Formula	Space group	System	Theory	Remark	Result
TiAgZnIn	P4mm	-	ML-r2SCAN	-	ħω_p 4.06 eV
MgHg2TeO6	C2/c, monoclinic	migration of the magnesium vacancy, ion charge: 2, path: the easiest	ML-HSE06 on a learned potential's paths	-	migration energy 2.21 eV
Cd3Ti/amorphous Al2O3	-	-	ML-r2SCAN	a learned potential made the glass	work of adhesion W_ad for rigid separation 0.98 J/m²
NaMg4P3 (0001) surface	R-3m, rhombohedral	-	ML-RPBE	-	energy of hydrogen adsorption with the revised Perdew–Burke–Ernzerhof (RPBE) functional 1.25 eV
KAl6Ag3Sn2Au4 (20-1) surface	C2/m, monoclinic	-	ML-PBEsol	-	E_vac − E_F 3.71 eV
Y2O3-Al2O3-SiO2-TiO2 glass (29.5 mol% Al2O3, 27.9 mol% SiO2 and 8.2 mol% TiO2, balance Y2O3)	-	-	an ML model of a learned potential	-	ρ_mass 3.91 g cm⁻³
ordered Cd0.5Mg0.5Se0.5Te0.5	R3m, rhombohedral	carriers: electrons	ML-HSE06 with spin-orbit coupling where it matters, over all directions	-	electron effective mass 0.163 m_0
CoAl(110) on Pd-ended PdCoO2(0001) (delafossite structure)	-	-	ML-r²SCAN+rVV10	this method failed a lab check	ideal work of separation (W_sep) 4.88 J/m²
amorphous Y84Ta16 oxide	-	-	ML-r2SCAN	a learned potential made the glass	DC dielectric constant 19.5
ZnGeAs2 (zinc germanium arsenide)	Pna2_1, orthorhombic	As_Ge center	ML-HSE06	further charges may be stable	(0/+) defect level above the top of the valence band 0.76 eV
film of Co(0001) on TiO2-terminated BaTiO3(001)	-	-	ML-r²SCAN+rVV10 with HSE06 band edges	-	n-type Schottky barrier 0.11 eV
CaSi2O5	Pnma	Ca migration by the vacancy mechanism, charge: 2, path: the easiest	ML-HSE06 on a learned potential's paths	-	migration energy 2.02 eV